Calculated results with some random noise added

Compound; Symmetry; System; Theory; Remark; Result
β-Ga2O3; -; Hf in place of one Ga atom next to S substituting for O; approximate HSE06; "Hf_Ga–S_O(+5) may not be converged; the host may rearrange around Hf_Ga–S_O(+5); S_O(+4) may not be converged; the host may rearrange around S_O(+4)"; energy gain upon Hf_Ga(+1) + S_O(+4) → Hf_Ga–S_O(+5) -1.87 eV
monoclinic HfO2; P21/c; 1NN complex of the Li interstitial with one Ba atom in place of a host Hf atom; approximate HSE06; at or just beyond a band edge in HSE06; ε(-1/-3) − E_V 5.95 eV
monoclinic ZrO2; -; Ca on Zr's site next to interstitial H; approximate HSE06; -; binding energy (positive if they attract) (Ca_Zr(-2) + H_i(+1) → Ca_Zr–H_i(-1)) 0.86 eV
Hf0.5Zr0.5O2 in hafnia's polar orthorhombic form, with Hf and Zr in alternate (001) planes; -; H interstitial beside substitutional Mg on the Hf sublattice; approximate HSE06; "the host may rearrange around Mg_Hf–H_i(+2); a lower state of Mg_Hf–H_i(+2) may be missing; the host may rearrange around Mg_Hf(+1); a lower state of Mg_Hf(+1) may be missing"; binding energy when E_F lies at the host's own trapped hole's level 0.42 eV
bulk 2H-MoS2; -; Nb on the Mo site beside F in place of one S atom; approximate HSE06; -; transition level above valence band (0/-1) 0.53 eV
ZB InP; -; Se on P's site next to Sn on In's site; approximate HSE06; -; transition level above valence band (+1/0) 0.95 eV
alpha-quartz SiO2; P3221; Al on Si's site next to B on Si's site; approximate HSE06; -; charge-conserving binding energy for Al_Si(-1) + B_Si(-1) → Al_Si–B_Si(-2) -1.3 eV
wurtzite AlN; P63mc; Ga_Al-V_N complex; approximate HSE06; -; binding energy (positive if they attract) (Ga_Al(0) + v_N(+2) → Ga_Al–v_N(+2)) 0.52 eV
diamond cubic Si; Fd-3m; complex of Se on the Si sublattice and the As-on-Si substitution at nearest-neighbour separation; approximate HSE06; -; neutral binding energy 0.82 eV
4H-SiC; -; mobile interstitial Hf, q = 0; approximate r2SCAN; The lowest form's or the saddle's largest moves, in the smaller cell and then in HSE06, add up to over 0.8 Å, so HSE06's value is less sure; hopping barrier for long-range diffusion (within the (0 0 1) plane) 1.73 eV
zinc-blende GaAs; F-43m; Be substituting for Ga immediately neighbouring interstitial H; approximate HSE06; at or just beyond a band edge in HSE06; 0/-2 thermodynamic level (from VBM) 0.96 eV
bixbyite In2O3; -; substitutional Ca on the In sublattice; approximate HSE06; -; transition level above valence band (0/-1) 0.94 eV
InGaZnO4; P2/m; vacant Ga site and N substituting for O side by side, an ordered alloy; approximate HSE06; "the host may rearrange around N_O–v_Ga(+2); the host may rearrange around N_O–v_Ga(+1)"; transition level above valence band (+2/+1) 1.66 eV
ZnS; F-43m; cadmium hopping via vacancies, zinc-blende, on Zn's site, paired with a vacancy of Zn, charge -2; approximate r2SCAN; -; migration enthalpy (in all three dimensions) 1.71 eV
α-Al2O3; -; N on O's site next to interstitial Cu; approximate HSE06; -; thermodynamic +1/0 level above the valence band 3.66 eV
B4 ZnO; -; S occupying one O site and the Ag-on-Zn substitution on neighbouring sites; approximate HSE06; "Ag_Zn–S_O(+5) can rearrange into a lower defect; Ag_Zn–S_O(+5) has rearranged away from the named sites; the host may rearrange around Ag_Zn–S_O(+5); Ag_Zn–S_O(+5) may not be converged; the host may rearrange around S_O(+2)"; binding energy with the Fermi level at the valence band's top 4.03 eV